formula & functional & remark & mass per unit volume [g/cm³] \\
\hline
amorphous Si0.43P0.36Sc0.1Ti0.11O2.13 & ML-r²SCAN+rVV10 & a learned potential made the glass & 2.58 \\
amorphous aluminum phosphorus zirconium oxynitride (P/(Al+P+Zr) = 0.37, Zr/(Al+P+Zr) = 0.15, N/(N+O) = 0.5) & ML-r²SCAN+rVV10 & a learned potential made the glass & 3.51 \\
amorphous B44Al26Si23Co7 oxide & ML-r²SCAN+rVV10 & a learned potential made the glass & 2.35 \\
amorphous Al0.62B0.3Na0.08O1.42 & ML-r²SCAN+rVV10 & a learned potential made the glass & 2.68 \\
amorphous Ta0.57Zr0.25Sr0.18O2.105 & ML-r²SCAN+rVV10 & a learned potential made the glass & 6.77 \\
amorphous Al42Hf36Sc22 oxide & ML-r²SCAN+rVV10 & a learned potential made the glass & 6.01 \\
amorphous In0.59Al0.41O1.5 & ML-r²SCAN+rVV10 & a learned potential made the glass & 5.52 \\
amorphous Si70La18Zr12 oxynitride with 50% N & ML-r²SCAN+rVV10 & a learned potential made the glass & 3.98 \\